ML-hybrid DFT (HSE06) predicts that the cesium barium lead bromide Cs2BaPbBr6 [P21/c] has an estimated VBM–CBM gap of 4.65 eV.
ML-hybrid DFT (HSE06) predicts that K6Sr3(BO3)4 [R3c] has an estimated VBM–CBM gap of 4.98 eV.
ML-DD-r2SCANH with spin-orbit coupling predicts that the yttrium aluminum nitride YAl2N3 [Cmc21] has an estimated VBM–CBM gap of 4.21 eV.
ML-DD-r2SCANH with spin-orbit coupling predicts that the cadmium beryllium telluride Cd2BeTe3 [P21/c] has an estimated VBM–CBM gap of 2.35 eV.